Task: estimate the ML-r2SCAN result for TiGa2SrN4 (space group P3121, trigonal).
Answer: electron effective mass 0.74 m_e

Q: What does ML-r2SCAN give for a Pb3Re gate electrode on a-SiO2 (remark: a learned potential made the glass)?
A: The unrelaxed work of adhesion is 0.06 J/m^2.

Q: What does ML-HSE06 + spin-orbit coupling give for the Zn0.5Cd0.5S/In0.3125Al0.6875As0.375Sb0.625 interface, strained to Zn0.8125Mg0.1875Se (110) (remark: this method failed a lab check)?
A: The valence band step from In0.3125Al0.6875As0.375Sb0.625 to Zn0.5Cd0.5S is -2.13 eV.

Q: What does ML-r2SCAN+rVV10 give for N-terminated antiperovskite-type Ti3AlN(111) covered by Ba(110) (remark: this method failed a lab check)?
A: The interfacial work of separation is 1.85 J/m^2.